Machine-learning estimates, not calculations

Q: What does ML-predicted r2SCAN+rVV10 give for ErSb (100) [Fm-3m]/AuSn (0001) [P6_3/mmc]?
A: The ideal work of separation is 1.46 J/m².

Task: estimate the ML-predicted r2SCAN+rVV10 result for Cmcm Pd3Te2(010) on C2/m Sr2Ru3O10(10-1).
Answer: ideal work of separation 1.16 J/m²

Q: What does ML-predicted r2SCAN+rVV10 give for RbSmSe2 (0001) [R-3m]/Bi2Te3 (0001) [R-3m]?
A: The ideal work of separation is 0.32 J/m².

Task: estimate the ML-predicted r2SCAN+rVV10 result for W2B (211) [I4/mcm]/LaAsTe (001) [Pnma] (remark: this method failed a lab check: work of separation).
Answer: ideal work of separation 2.19 J/m²

Q: What does ML-predicted r2SCAN+rVV10 give for Nb5Si3 (101) [I4/mcm]/Hf3AlN (001) [Cmcm]?
A: The ideal work of separation is 3.97 J/m².

Q: What does ML-predicted r2SCAN+rVV10 give for Ti3Al (10-10) [P6_3/mmc]/NdSe2 (100) [P2_1/c] (remark: this method failed a lab check: work of separation)?
A: The ideal work of separation is 2.2 J/m².

Task: estimate the ML-predicted r2SCAN+rVV10 result for HfSi (110) [Pnma]/BN (100) [F-43m] (remark: this method failed a lab check: work of separation).
Answer: ideal work of separation 2.48 J/m²

Q: What does ML-predicted r2SCAN+rVV10 give for SrTl (111) [Pm-3m]/V3Si (111) [Pm-3n]?
A: The ideal work of separation is 2.15 J/m².

Q: What does ML-predicted r2SCAN+rVV10 give for TiSi2 (111) [Fddd]/CuAu3 (110) [Pm-3m]?
A: The ideal work of separation is 2.65 J/m².

Task: estimate the ML-predicted r2SCAN+rVV10 result for ZrS3 (001) [P2_1/m]/PbTiO3 (100) [P4mm].
Answer: ideal work of separation 0.4 J/m²

Task: estimate the ML-predicted r2SCAN+rVV10 result for C2/m Pt3Si(11-1) on I4/mmm K2MgH4(001) (remark: this method failed a lab check: work of separation).
Answer: ideal work of separation 0.99 J/m²

Task: estimate the ML-predicted r2SCAN+rVV10 result for Imm2 Cu2SnTe3(121) on C2/m TaSb2(10-1).
Answer: ideal work of separation 0.75 J/m²